Estimated by a model fitted to DFT

1. RbLaSe₂(0001) covered by Cu₃PSe₄(010): ML-r2SCAN+rVV10 ideal work of separation 0.28 J/m2
2. Ir(110) covered by ZrTe₅(010): ML-r2SCAN+rVV10 ideal work of separation 1.98 J/m2
3. Au(111) covered by YAg(111): ML-r2SCAN+rVV10 ideal work of separation 3.21 J/m2
4. Pnma ZrGe(001) on Fm-3m Rh2P(110): ML-r2SCAN+rVV10 ideal work of separation 2.87 J/m2
5. LiF(100) covered by PdCoO₂(011̄5): ML-r2SCAN+rVV10 (remark: this method failed a lab check: work of separation) ideal work of separation 0.72 J/m2
6. YF₃(010) covered by Ta₃B₂(100): ML-r2SCAN+rVV10 (remark: this method failed a lab check: work of separation) ideal work of separation 0.9 J/m2
7. P21/m Nb2Se3(10-1) on I4/mmm VNi3(001): ML-r2SCAN+rVV10 ideal work of separation 2.12 J/m2
8. Pm-3m ThTe(100) on Cmcm CaAg(010): ML-r2SCAN+rVV10 ideal work of separation 1.47 J/m2
9. AlGaN₂(110) [wurtzite (10-10)] covered by Mo₃Si(111): ML-r2SCAN+rVV10 (remark: this method failed a lab check: work of separation) ideal work of separation 2.57 J/m2
10. cubic CdS(110) covered by LaRh(010): ML-r2SCAN+rVV10 (remark: this method failed a lab check: work of separation) ideal work of separation 1.33 J/m2
11. NaCl(100) covered by Fe₃Al(110): ML-r2SCAN+rVV10 (remark: this method failed a lab check: work of separation) ideal work of separation 0.49 J/m2
12. HfO₂(010) [Pbca] covered by Y₂C₃(100): ML-r2SCAN+rVV10 (remark: this method failed a lab check: work of separation) ideal work of separation 2.06 J/m2